Surrogate-model predictions

Formula, Theory, Remark, Work of separation [J/m²]
Ta(110) in contact with TiSi-terminated Ti5Si3(0001), ML-r2SCAN+rVV10, "this method has passed no lab check, and failed one on pairs that react", 4.24
Al3Sc(111) in contact with ε-TaN-structured TaN(10−11), ML-r2SCAN+rVV10, "this method has passed no lab check, and failed one on pairs that react", 2.72
P63/mmc Pt2Si3(0001)/R-3m SrSn2As2(0001) stack, ML-r2SCAN+rVV10, -, 1.06
Pmmn Cu3Sn(100) on R-3m KLaTe2(0001), ML-r2SCAN+rVV10, this method failed a lab check: work of separation, 0.33
Pbam Ca2SnO4(010)/P42/mnm ZnSb2O6(101) stack, ML-r2SCAN+rVV10, -, 1.26
P63/mmc BN(0001)/P63/mmc Na3Sb(0001) stack, ML-r2SCAN+rVV10, -, 0.29
I4/mmm Li2CN2(101)/I4/mmm Ca4As2O(001) stack, ML-r2SCAN+rVV10, -, 0.82
Pm-3m FeNi3(100)/Cmcm LaRh(010) stack, ML-r2SCAN+rVV10, -, 2.83
Fm-3m NiSi2(111)/Cmcm Ta3N5(110) stack, ML-r2SCAN+rVV10, this method failed a lab check: work of separation, 1.63
I4/mmm Tb2O2Te(101)/Fm-3m SnTe(111) stack, ML-r2SCAN+rVV10, -, 0.6
P63/mcm Nb5N6(0001)/Fd-3m LuRh2(111) stack, ML-r2SCAN+rVV10, -, 4.5
Pnma SrZrO3(001)/Cmcm CaPtO3(110) stack, ML-r2SCAN+rVV10, -, 2.15
Im-3m W(110) on Fm-3m LaTe(100), ML-r2SCAN+rVV10, -, 1.95
Fm-3m ScN(100)/Pmn21 Cu2ZnSiS4(110) stack, ML-r2SCAN+rVV10, -, 0.56
Ca(111) in contact with Ca-terminated CaSnO3(010), ML-r2SCAN+rVV10, this method failed a lab check: a work of adhesion's change between two substrates, 1.29
P-31m Ta2N(11-2-1) on Pmmn RuB2(001), ML-r2SCAN+rVV10, -, 4.71